1. GaRbBr4 [No. 52]: ML-r²SCAN+rVV10 universal anisotropy 0.65
2. cesium [No. 139]: ML-r²SCAN universal anisotropy 2.9
3. AlAu4Fe5 [No. 11]: ML-r²SCAN universal anisotropy 2.43
4. Ru2MgAs2 [No. 139]: ML-r²SCAN universal anisotropy 2.36
5. La2Ga2Sn [P4/mbm]: ML-r²SCAN universal anisotropy 0.99
6. Ir6Mn2P [No. 12]: ML-r²SCAN universal anisotropy 0.35
7. GaAu2SrGe [No. 129]: ML-r²SCAN universal anisotropy 0.46
8. Mn8WTi3 [No. 156]: ML-r²SCAN universal anisotropy 0.035